Approximate values from a learned model:

We ran ML-r2SCAN+rVV10 on an InYBa2Te5(010) slab (Cmc21) and found that its filled surface states above valence top is 0.429 eV.
When ZnIrHf2 (P2/m) is calculated with ML-r2SCAN, the interband ε2 (2 eV) is 22.0.
When RbBaTe4 (Fmmm) is calculated with ML-r2SCAN+rVV10, the elastic constant (C13) is 12 GPa.
We ran ML-r2SCAN shifted to the HSE06 gap on Sc2Sr3O5F2 (I4/mmm) and found that its Abbe number is 45.9.
We ran ML-r2SCAN+rVV10 on Y9Al4Si2As3N9 (Pmma) and found that its cohesive energy is 5.98 eV/atom.
When CdRbAgBr4 (P21/m) is calculated with ML-HSE06, the estimated band gap with spin-orbit coupling is 3.41 eV.
We ran ML-r2SCAN+U on the (001) surface of KCo2Mo2O10H3 (C2/m) and found that its tensile surface stress averaged over directions is 0.12 N/m.
We ran ML-r2SCAN on LiHf3Ti3AgO13 (C2/m) and found that its ionic permittivity is 20.2.